Machine-learning estimates, not calculations

1. wurtzite ZnO, niobium-for-zinc substitution complexed with a hafnium-for-zinc substitution (NbZn–HfZn): ML-estimated HSE (remark: shallow levels aren't counted) transition level ε(3+/4+) measured down from the CBM 1.4 eV
2. HfZrO4 (space group Pc), Ga on Hf's site next to Ge on Hf's site, an ordered alloy: surrogate HSE binding energy E_b (neutral pair from neutral constituents, energy released on pairing) 0.41 eV
3. monoclinic ZrO2 (space group P21/c), Sc on Zr's site next to interstitial C: ML-estimated HSE binding energy E_b (Sc_Zr^- + C_i^2- → (Sc_Zr-C_i)^3-, energy released on pairing) -0.24 eV
4. HfO2 (space group Pca2_1, No. 29), niobium-for-hafnium substitution complexed with an aluminum-for-hafnium substitution (NbHf–AlHf): ML-estimated HSE binding energy E_b (neutral pair from neutral constituents, energy released on pairing) 3.21 eV
5. ZnTe (space group F-43m), Cu on Zn's site next to La on Zn's site: surrogate HSE binding energy E_b (Cu_Zn^0 + La_Zn^+ → (Cu_Zn-La_Zn)^+, energy released on pairing) 0.15 eV
6. rhombohedral YOF, arsenic interstitial migration, -1 charge state: estimated r²SCAN migration barrier 1.65 eV
7. 4H-SiC, titanium-for-silicon substitution complexed with a titanium-for-silicon substitution (TiSi–TiSi): estimated HSE (remark: shallow levels aren't counted) transition level ε(−/0) measured from the VBM 2.85 eV
8. c-Si, interstitial manganese atom complexed with scandium on a lattice site (Mn_i–Sc_Si): ML-HSE binding energy E_b (p-type limit, E_F = E_v, energy released on pairing) 1.17 eV
9. wurtzite GaN, chromium interstitial migration, +2 charge state: estimated HSE migration barrier 1.51 eV
10. β-Ga2O3, interstitial lithium atom complexed with a boron-for-gallium substitution (Li_i–B_Ga): ML-predicted HSE binding energy E_b (neutral pair from neutral constituents, energy released on pairing) 0.5 eV
11. rutile TiO2, manganese-for-titanium substitution complexed with a lithium-for-titanium substitution (MnTi–LiTi): surrogate HSE (remark: shallow levels aren't counted) transition level ε(2−/−) measured from the VBM 0.83 eV
12. β-Si3N4 (space group P6_3/m, No. 176), rhenium-for-silicon substitution complexed with a carbon-for-nitrogen substitution (ReSi–CN): ML-estimated HSE binding energy E_b (C_N^- + Re_Si^- → (C_N-Re_Si)^2-, energy released on pairing) -0.5 eV
13. rhombohedral LaAlO3 (space group R-3c, No. 167), interstitial carbon atom complexed with a gallium-for-lanthanum substitution (C_i–Ga_La): estimated HSE (remark: shallow levels aren't counted) transition level ε(+/2+) measured from the VBM 2.6 eV
14. zinc-blende GaAs, interstitial sodium atom complexed with a molybdenum-for-gallium substitution (Na_i–Mo_Ga): ML-estimated HSE binding energy E_b (Mo_Ga^- + Na_i^+ → (Mo_Ga-Na_i)^0, energy released on pairing) 0.56 eV
15. fluorite-type CoSi2, migration of the P_Co–V_Co pair: ML-r²SCAN migration barrier 3.16 eV
16. C (space group Fd-3m, No. 227), interstitial vanadium atom complexed with nitrogen on a lattice site: ML-predicted HSE (remark: shallow levels aren't counted) transition level ε(0/+) measured from the VBM 2.96 eV